Estimated by a model fitted to DFT

{"formula": "cubic gallium antimonide (GaSb)", "sg": "F-43m, #216", "case": "Ti diffusing interstitially, zinc-blende, +4 charge state", "xc": "ML-estimated DFT-r2SCAN", "migration barrier [eV]": 1.4}
{"formula": "polar orthorhombic hafnium oxide", "sg": "Pca2_1, #29", "case": "defect pair of a Mn substitutional on Hf and the Be interstitial", "xc": "surrogate DFT-HSE06", "binding energy Eb (energy cost of separating the pair) for neutral defects [eV]": 5}
{"formula": "wurtzite aluminum nitride", "case": "defect pair of an O substitutional on N and a Re substitutional on Al", "xc": "estimated DFT-HSE06", "remark": "shallow levels aren't counted", "transition level ε(-1/-2) measured from the VBM [eV]": 5.36}
{"formula": "cubic carbon (C)", "sg": "Fd-3m, #227", "case": "Mo diffusing interstitially, diamond-cubic, +1 charge state", "xc": "estimated DFT-HSE06", "migration barrier [eV]": 3.01}
{"formula": "β-silicon nitride", "case": "defect pair of N on the Si site and the H interstitial", "xc": "surrogate DFT-HSE06", "remark": "shallow levels aren't counted", "transition level ε(-1/-2) measured from the VBM [eV]": 3.7}
{"formula": "LaAlO3", "sg": "R-3c", "case": "Ga migration by the interstitial mechanism, rhombohedral, charge +3", "xc": "ML-DFT-r2SCAN", "migration barrier [eV]": 0.9}
{"formula": "c-silicon", "case": "defect pair of a substitutional F impurity and a substitutional In impurity", "xc": "ML-DFT-HSE06", "remark": "shallow levels aren't counted", "acceptor ionization energy (0/-1) [eV]": 1.11}
{"formula": "zircon (ZrSiO4)", "case": "defect pair of a Cd substitutional on Zr and a Zr vacancy", "xc": "ML-predicted DFT-HSE06", "binding energy Eb (energy cost of separating the pair) for neutral defects [eV]": 1.25}
{"formula": "4H-silicon carbide", "case": "defect pair of a Cl substitutional on C and a S substitutional on C", "xc": "ML-estimated DFT-HSE06", "binding energy Eb (energy cost of separating the pair) for neutral defects [eV]": 0.72}
{"formula": "zinc-blende ZnTe", "case": "defect pair of a Fe substitutional on Zn and the Be interstitial", "xc": "ML-predicted DFT-HSE06", "binding energy Eb (energy cost of separating the pair) for (Fe_Zn–Be_i)^{×} from Fe_Zn^{×} + Be_i^{×} [eV]": 0.33}
{"formula": "cubic zinc selenide", "case": "defect pair of a F substitutional on Se and an In substitutional on Zn", "xc": "ML-predicted DFT-HSE06", "binding energy Eb (energy cost of separating the pair) for n-type limit, EF = Ec [eV]": 1.17}
{"formula": "monoclinic ZrO2", "sg": "P21/c", "case": "Mo on Zr's site next to interstitial O", "xc": "ML-DFT-HSE06", "binding energy Eb (energy cost of separating the pair) for (Mo_Zr–O_i)′′ from Mo_Zr^{×} + O_i′′ [eV]": 0.03}
{"formula": "tetragonal tin monoxide (SnO)", "sg": "P4/nmm, #129", "case": "V_O-mediated C_O diffusion, tetragonal, neutral", "xc": "ML-predicted DFT-HSE06", "migration barrier [eV]": 1.6}
{"formula": "α-quartz silica", "sg": "P3_221, #154", "case": "defect pair of the Be interstitial and a native O interstitial", "xc": "ML-estimated DFT-HSE06", "remark": "shallow levels aren't counted", "transition level ε(+1/0) measured from the VBM [eV]": 3.59}
{"formula": "anatase titanium dioxide", "case": "defect pair of a C substitutional on O and a F substitutional on O", "xc": "ML-estimated DFT-HSE06", "binding energy Eb (energy cost of separating the pair) for neutral defects [eV]": 0.69}
{"formula": "A-lanthanum oxide", "case": "defect pair of a C substitutional on La and an Y substitutional on La", "xc": "ML-predicted DFT-HSE06", "remark": "shallow levels aren't counted", "transition level ε(+1/-3) measured from the VBM [eV]": 4.05}
{"formula": "3C-gallium phosphide", "case": "defect pair of a Sc substitutional on Ga and the O interstitial", "xc": "surrogate DFT-HSE06", "binding energy Eb (energy cost of separating the pair) for EF = Ev + Eg/2 [eV]": 0.38}
{"formula": "cubic SiGe", "sg": "F-43m, #216", "case": "La diffusing interstitially, ordered zinc-blende, +3 charge state", "xc": "estimated DFT-HSE06", "migration barrier [eV]": 1.85}
{"formula": "monoclinic IGZO (InGaZnO4)", "sg": "P2/m, #10", "case": "defect pair of an Al substitutional on Ga and a Mg substitutional on In, ordered alloy structure", "xc": "ML-DFT-HSE06", "binding energy Eb (energy cost of separating the pair) for neutral defects [eV]": -0.01}
{"formula": "bixbyite In2O3", "sg": "Ia-3", "case": "Zr on In's site next to interstitial C", "xc": "ML-DFT-HSE06", "remark": "shallow levels aren't counted", "transition level ε(+3/+1) measured from the VBM [eV]": 1.99}
{"formula": "cubic cadmium telluride (CdTe)", "sg": "F-43m, #216", "case": "V_Cd-mediated C_Cd diffusion, zinc-blende, neutral", "xc": "ML-DFT-HSE06", "migration barrier [eV]": 2.41}
{"formula": "zinc-blende AlAs", "sg": "F-43m", "case": "Re on Al's site next to Te on As's site", "xc": "ML-predicted DFT-HSE06", "remark": "shallow levels aren't counted", "transition level ε(+2/+1) measured down from the CBM [eV]": 1.63}
{"formula": "HfZrO4", "sg": "Pc", "case": "As on Hf's site next to Ta on Hf's site, an ordered alloy", "xc": "ML-DFT-HSE06", "remark": "shallow levels aren't counted", "transition level ε(-2/-3) measured from the VBM [eV]": 4.93}
{"formula": "alpha-quartz GeO2", "sg": "P3121", "case": "Sn on Ge's site next to Y on Ge's site", "xc": "surrogate DFT-HSE06", "remark": "shallow levels aren't counted", "transition level ε(+2/+1) measured from the VBM [eV]": 0.48}